K₀.₅Na₀.₅TaO₃/K₀.₅Ag₀.₅Ta₀.₅Sb₀.₅O₃ (substrate: LSAT(001))
functional: an ML model of a dielectric-dependent hybrid + SOC
remark: this method failed a lab check
valence band offset ΔE_v (positive if lower in the second layer): -0.25 eV

β-Al₀.₂₅In₀.₂₅Ga₁.₅O₃/β-Al₁.₂₅Ga₀.₇₅O₃ (substrate: β-Ga₂O₃(010))
functional: an ML model of a dielectric-dependent hybrid + SOC
remark: this method failed a lab check
valence band offset ΔE_v (positive if lower in the second layer): 0.07 eV